Surrogate-model predictions (not first-principles results).

With ML-r²SCAN, we obtain for Ba2FeZn [Fm-3m] an estimated electronic band gap of 0.00 eV.

Calculations on glassy Te63Nb20Cr17 with ML-r2SCAN+rVV10 (remark: a learned potential made the glass) yield a formation energy relative to the pure elements of -0.20 eV atom⁻¹.

Calculations on a dilute solid solution of copper in In [I4/mmm] with ML-r²SCAN yield an enthalpy of solution from the pure element of 0.77 eV.

With ML-r²SCAN, we obtain for TiNbAl8Fe4Ni5 [P1] a shear modulus of 87 GPa.